Compound; Space group; Theory; Result
Ba3Ca3Y2P2O14; P63mc; ML-r2SCAN shifted to the HSE06 gap; maximum theoretical PV efficiency for a 0.5-micrometer-thick absorber (direct absorption only) 0.0 %
tetragonal Ti3Ni7B2; I4/mmm, No. 139; ML-r2SCAN meta-GGA; elastic tensor component C44 90.3 GPa